Surrogate-model predictions

Aluminum on the titanium site next to substitutional lutetium on the titanium sublattice in anatase TiO2 (I41/amd) was studied in ML-HSE06 (remark: shallow levels aren't counted), where its 0/-2 ionization level above the VBM equals 1.21 eV.
A vacancy of Hf next to interstitial N in monoclinic HfO2 (P21/c) was studied in ML-HSE06 (remark: shallow levels aren't counted), where its (+3/+1) level measured from the valence band maximum equals 0.93 eV.
A complex of Cl on the O sublattice and one C atom in place of a host Sc atom at nearest-neighbour separation in cubic Sc2O3 (Ia-3) was studied in ML-predicted HSE06 (remark: shallow levels aren't counted), where its energy of the 0/-2 transition above the valence band top equals 4.39 eV.
Within estimated HSE06, a vacant aluminum site beside gallium substituting for nitrogen in wurtzite AlN (remark: shallow levels aren't counted) is found to have a E(-1/-2) − E_VBM of 3.98 eV.
Within estimated HSE06, the 1NN complex of substitutional Cl on the C site with the Ga-on-C substitution in 4H-SiC (remark: shallow levels aren't counted) is found to have a -1/-2 ionization level above the VBM of 3.14 eV.
The I_O-Si_Hf pair in Hf0.5Zr0.5O2 in hafnia's polar orthorhombic form, with Hf and Zr in alternate (001) planes was studied in ML-estimated HSE06 (remark: shallow levels aren't counted), where its ε(+5/+3) referenced to the valence band edge equals 0.67 eV.
Within estimated HSE06, a complex of S substituting for F and a Ca vacancy in fluorite CaF2 (remark: shallow levels aren't counted) is found to have a ε(+3/+2) − E_V of 2.11 eV.
A single Zn atom replacing Si next to Cu on the Hf sublattice in HfSiO4 (I41/amd) was studied in ML-predicted HSE06 (remark: shallow levels aren't counted), where its (-3/-4) level measured from the valence band maximum equals 2.9 eV.
The first-neighbour pair formed by the Ca-on-Ge substitution and substitutional As on the Si site in SiGe, ordered as zinc blende (the real alloy is random) was studied in ML-predicted HSE06 (remark: shallow levels aren't counted), where its 0/-1 ionization level above the VBM equals 0.3 eV.
Within estimated HSE06, the nearest-neighbour configuration of one Ba atom in place of a host Zr atom and a single Cl interstitial in monoclinic ZrO2 (remark: shallow levels aren't counted) is found to have a transition level above valence band (+2/+1) of 0.45 eV.
Within surrogate HSE06, substitutional molybdenum on the gallium sublattice beside lutetium on the gallium site in β-Ga2O3 (C2/m) (remark: shallow levels aren't counted) is found to have a +2/+1 level, VBM-referenced of 2.03 eV.
Within ML-estimated HSE06, a nearest-neighbor pair of a vacancy on the W site and a Mg atom occupying a W site in 2H-WS2 (P63/mmc) (remark: shallow levels aren't counted) is found to have a transition level above valence band (-1/-2) of 0.84 eV.
The first-neighbour pair formed by a single Mo atom replacing Al and Ti substituting for Al in alpha-Al2O3 (R-3c) was studied in estimated HSE06 (remark: shallow levels aren't counted), where its (-2/-3) level measured from the valence band maximum equals 7.92 eV.
Li on the Ga site paired with a N atom at an interstitial site in wurtzite GaN was studied in ML-HSE06 (remark: shallow levels aren't counted), where its transition level for 0/-1 relative to the VBM equals 1.58 eV.
A single Re atom replacing La and C on the O sublattice side by side in hexagonal La2O3 was studied in surrogate HSE06 (remark: shallow levels aren't counted), where its +6/+4 level, VBM-referenced equals 2.3 eV.
Within ML-estimated HSE06, the Ge_Zn-Be_i complex in wurtzite ZnO (remark: shallow levels aren't counted) is found to have a ε(+2/+1) above the valence band maximum of 2.18 eV.
Within ML-predicted HSE06, the C interstitial directly beside a single N atom replacing Se in zinc-blende ZnSe (remark: shallow levels aren't counted) is found to have a ε(+1/0) referenced to the valence band edge of 1.37 eV.
Zr substituting for In in the first coordination shell of an extra N atom between lattice sites in c-In2O3 was studied in ML-predicted HSE06 (remark: shallow levels aren't counted), where its +1/0 thermodynamic level (from VBM) equals 1.65 eV.
Ge on Ga's site next to interstitial Cu in 3C-GaP was studied in ML-predicted HSE06 (remark: shallow levels aren't counted), where its +2/0 charge-state transition energy above the VBM equals 1.44 eV.
Within ML-HSE06, the Bi_Si-Fe_i pair in diamond cubic Si (remark: shallow levels aren't counted) is found to have a E(+1/0) − E_VBM of 1.05 eV.
Within surrogate HSE06, a nearest-neighbor pair of a lutetium atom occupying a boron site and calcium on the boron site in cubic BAs (remark: shallow levels aren't counted) is found to have a location of ε(0/-1) above the valence band edge of 0.69 eV.
Within ML-HSE06, the P_B substitutional defect adjacent to an extra H atom between lattice sites in BN (F-43m) (remark: shallow levels aren't counted) is found to have an energy of the +3/+1 transition above the valence band top of 1.63 eV.
Si on Zn's site next to interstitial vanadium (V, which isn't a vacancy) in ZnTe (F-43m) was studied in surrogate hybrid DFT (HSE06) (remark: shallow levels aren't counted), where its donor level (0/+) above Ev equals 1.67 eV.
A complex of Li substituting for In and Na at an In site in cubic InP (F-43m) was studied in surrogate HSE06 (remark: shallow levels aren't counted), where its E(-2/-3) − E_VBM equals 0.89 eV.
Within surrogate HSE06, Mg on Si's site next to interstitial C in β-Si3N4 (remark: shallow levels aren't counted) is found to have a position of the 0/-1 level above the VBM of 2.26 eV.
Within ML-predicted HSE06, the N_O-Zr_Sn pair in litharge-type SnO (remark: shallow levels aren't counted) is found to have a 0/-1 level, VBM-referenced of 0.25 eV.
Sodium substituting for gallium beside hafnium on the gallium site in zinc-blende GaAs was studied in ML-estimated HSE06 (remark: shallow levels aren't counted), where its transition level for 0/-1 relative to the VBM equals 0.07 eV.
Within ML-estimated HSE06, Cd at a Si site next to a Sn_Si substitution in α-quartz SiO2 (P3221) (remark: shallow levels aren't counted) is found to have a transition level above valence band (+1/0) of 0.45 eV.
A nearest-neighbor pair of an extra, interstitial fluorine atom and scandium substituting for germanium in rutile GeO2 (P42/mnm) was studied in ML-estimated HSE06 (remark: shallow levels aren't counted), where its position of the 0/-1 level above the VBM equals 1.08 eV.